Estimates, from a fitted model

# ML-estimated CTE [ppm/°C]; ML-estimated modulus of compression [GPa]; ML-estimated shear modulus G [GPa]; ML-estimated thermal conductivity [W/(cm K)]
Nb3Ni3O11Rb | 9.5 133 60 0.0242
Sn4Zr | 15.2 79 42 0.276
Mg5NiS8 | 13.9 66 34 0.0216
Na0.9Li0.1Sb | 30.1 21.3 10 0.0088
AuHoPbRe3Si | 8.6 165 64 0.072
Ca0.04Mn0.96Co2O4 | 13.1 172 60 0.0466
ClZn | 31.8 18.0 9 0.0277
As1.25P0.75O5 | 5.6 107 70 0.087
In3Mo2S8Se2Tl3 | 12.8 25.9 15 0.0079
PrRu3Pt3 | 8.6 202 74 0.139
FePbO3 | 9.7 133 55 0.0403
LaNaO6Re2 | 9.5 164 75 0.0354
NdAlCdO4 | 9.1 157 72 0.0320
CdI2O4 | 20.1 38.7 18 0.0138
Li2.17Fe0.83N | 18.8 65 38 0.089
MgTeO4 | 6.7 154 90 0.181
Os0.98Fe0.02 [P63/mmc, No. 194] | 5.3 406 270 0.90
Ga3Na3PdS7 | 16.3 32.3 15 0.0179
NbPrS4 [C2/c, No. 15] | 11.6 75 30 0.0133
BiCa2O6Ta | 9.7 121 63 0.0139
rock-salt CY | 9.3 117 68 0.177
O12Ru3Y4 | 7.6 190 80 0.0402
Ga6InSi2 | 15.9 63 26 0.277
Hf9Os | 6.7 119 53 0.099
Ag3HSe | 23.0 56 15 0.0105
NiN | 9.8 200 90 0.421
B2CPd2Pr | 9.2 174 66 0.144
Dy3VON4 | 7.8 147 77 0.0344
Cl2O7Ti | 31.1 22.8 17 0.0188
OTe2 | 19.2 27.8 19 0.0252
Al4O12Sn3 | 5.9 203 100 0.072
Cu0.3Be0.7Al2O4 | 6.9 212 120 0.100